Machine-learning estimates, not calculations

surrogate r2SCAN+rVV10 gives WSi$_{2}$(110) (I4/mmm) on top of CoS$_{2}$(100) (Pa$\bar{3}$) a work of separation of 2.1 J/m². surrogate r2SCAN+rVV10 predicts that C(100) (Fd$\bar{3}$m) on top of MgBe$_{2}$N$_{2}$(0001) (P$\bar{3}$m1) has a work of separation of 2.96 J/m². surrogate r2SCAN+rVV10 gives P4/mmm Ba2Nb5O9(001) on Fd-3m NdMg2(100) a work of separation of 2.17 J/m². surrogate r2SCAN+rVV10 predicts that W(110) (Im$\bar{3}$m) on top of PdCoO$_{2}$(01$\bar{1}$2) (R$\bar{3}$m) has a work of separation of 3.77 J/m². surrogate r2SCAN+rVV10 gives Ta(110) (Im$\bar{3}$m) on top of TaTe$_{4}$(110) (P4/mcc) a work of separation of 2.43 J/m². surrogate r2SCAN+rVV10 predicts that I4/mmm Pt2Si(101) on R-3m KLaO2(10-14) (remark: this method failed a lab check: work of separation) has a work of separation of 1.04 J/m². surrogate r2SCAN+rVV10 gives OsB$_{2}$(210) (ruthenium diboride type) covered by Os(0001) (remark: this method has passed no lab check, and failed one on pairs that react) a work of separation of 4.17 J/m². surrogate r2SCAN+rVV10 gives Ru$_{4}$Si$_{3}$(001) (Pnma) on top of Ti$_{2}$GaN(0001) (P6$_{3}$/mmc) a work of separation of 5.12 J/m². surrogate r2SCAN+rVV10 gives CuBS$_{2}$(103) (I$\bar{4}$2d) on top of CaMg$_{2}$Bi$_{2}$(10$\bar{1}$1) (P$\bar{3}$m1) a work of separation of 1 J/m². surrogate r2SCAN+rVV10 gives V(110) (Im$\bar{3}$m) on top of Pt(111) (Fm$\bar{3}$m) a work of separation of 6.67 J/m². surrogate r2SCAN+rVV10 predicts that Y$_{2}$SiO$_{5}$(001) (X2 oxyorthosilicate type) covered by Bi(0001) (remark: this method failed a lab check: a work of adhesion's change between two substrates) has a work of separation of 0.43 J/m². surrogate r2SCAN+rVV10 predicts that GdSb(100) (Fm$\bar{3}$m) on top of Ru(10$\bar{1}$0) (P6$_{3}$/mmc) has a work of separation of 3.18 J/m². surrogate r2SCAN+rVV10 gives PdCu$_{3}$(110) (Pm$\bar{3}$m) on top of Bi$_{2}$GeO$_{5}$(100) (Cmc2$_{1}$) (remark: this method failed a lab check: work of separation) a work of separation of 1.4 J/m². surrogate r2SCAN+rVV10 predicts that YPt$_{3}$(110) (Pm$\bar{3}$m) on top of ZnFe$_{2}$O$_{4}$(110) (Fd$\bar{3}$m) (remark: this method failed a lab check: work of separation) has a work of separation of 2.26 J/m². surrogate r2SCAN+rVV10 predicts that ThRh$_{3}$(100) (Pm$\bar{3}$m) on top of Zr$_{2}$Si(001) (I4/mcm) has a work of separation of 5.8 J/m².